Approximate values: calculated results with some random noise added.

Based on approximate r2SCAN+rVV10 with HSE06 band edges, the valence offset (film less substrate) for I-42d SiO2(100) on Pnma P2O5(100) is estimated at -1.6 eV.
Applied to the GaP/Si(001) heterojunction with F incorporated interstitially at the interface (1.69×10¹⁴ cm⁻²), approximate HSE06 hybrid DFT gives the energy relative to the main interface site (as an interstitial, in the interior of Si) as about 0.4 eV.
Going by approximate r2SCAN+rVV10 with HSE06 band edges, the valence offset (film less substrate) for P21/m TiS3(001) on F-43m InP(110) should be -0.4 eV.
Entry for the La_Al–Si_Al complex in α-aluminum oxide: approximate r2SCAN meta-GGA transition level above valence band (+3/+2) = -1.1 eV.
Based on approximate r2SCAN meta-GGA, the conduction band offset (Si0.75Ge0.25 less Si) for the interface between the Si₀.₇₅Ge₀.₂₅ film and the Si(001) substrate (remark: the alloy is an ordered stand-in) is estimated at about -0.1 eV.
Going by approximate r2SCAN meta-GGA, the free energy of segregation to grain boundaries for Os dissolved in Mo at 400 K should be -0.99 eV.
Note that the approximate HSE06 hybrid DFT binding energy (positive if they attract) (between neutral defects) for the As_Si–Ga_Si complex in low quartz (silica) is about 4.7 eV.
The segregation energy from the bulk that approximate r2SCAN (VASP, unrelaxed) assigns to the Se-doped a-Ti₀.₅₀Si₀.₅₀/Si contact (wide sample 3, dopant on Si site 6 in the film, next to 7 Ti + 2 Si) is about -1.41 eV.
Based on approximate HSE06 + SOC, the hole barrier from the first layer into the second for the junction between Ge and SiGe (34.375% Ge) grown on Si₀.₅Ge₀.₅(001) is estimated at about 0.67 eV.
In the approximate HSE06 + SOC description of the junction between Zn₀.₁₂₅Mg₀.₈₇₅S₀.₅Se₀.₅ and GaAs grown on GaAs(110), the hole barrier from the first layer into the second is -2.07 eV.
In approximate r2SCAN meta-GGA, the solute-vacancy binding energy (positive if they attract) associated with diffusion of the Ge_Ru-V_Ru complex in hcp ruthenium is about 0.43 eV.
Approximate r2SCAN meta-GGA predicts the migration barrier (in all three dimensions) for Fe migration by the vacancy mechanism in Al2O3 (R-3c, corundum, on Al's site, paired with a vacancy of Al, charge -3, unpaired electrons: 5) (remark: 1 of the search's elastic bands or relaxations gave no result, which could hide a lower path) to be 2.59 eV.
In approximate r2SCAN with HSE06 band edges, the hole barrier associated with the Bi₃Fe/amorphous HfO₂ interface (remark: a learned potential made the glass; doubtful) is about 3.29 eV.
Result for Be in place of Ge or Si at the interface of Ge on Si(110) (1.59×10¹⁴ per cm²), approximate HSE06 hybrid DFT level, segregation energy (from the interior of Si): about -1.16 eV.
Density functional theory with approximate r2SCAN (Ansatz, on VASP's structure, k points: 4) puts the segregation energy from the bulk for the Ga-on-Si defect in atomic layer 3 (site 1, next to 4 Si atoms) of the Si/amorphous Ti₀.₅₀Si₀.₅₀ junction, sample 2 at -1.0 eV.
Note that the approximate r2SCAN meta-GGA transition level above valence band (+1/-2) for Si on Ga's site next to a vacancy of Ga in InGaZnO4 (P2/m, an ordered alloy) (remark: the host may rearrange around Si_Ga–v_Ga(+1); Si_Ga–v_Ga can rearrange into a lower defect) is 0.3 eV.
For the segregation energy (from the interior of AlAs) for Mn replacing Al or Ga at the interface of AlAs grown on GaAs(001) (1.56×10¹⁴ cm⁻²), the approximate r2SCAN meta-GGA value is about -0.09 eV.
Applied to the Hᵢ–Nᵢ complex in monoclinic hafnia (remark: H_i–N_i can rearrange into a lower defect), approximate r2SCAN meta-GGA gives the transition level above valence band (+3/+2) as 1.04 eV.
